Predictions of a model fitted to DFT for materials that may not exist (not simulated directly)

Calculations on Pnma Co2Si(001) on Fm-3m TaN(100) with ML-r2SCAN+rVV10 (remark: this method failed a lab check) yield an ideal work of separation (W_sep) of 3.12 J/m². Calculations on TaVO5(100) covered by RhF3(01-12) with ML-r2SCAN+rVV10 (remark: this method failed a lab check) yield an ideal work of separation (W_sep) of 1.17 J/m².